{"formula": "Hf in Al at 500 K", "xc": "ML-r²SCAN", "ΔG_seg at grain boundaries [eV]": -0.34}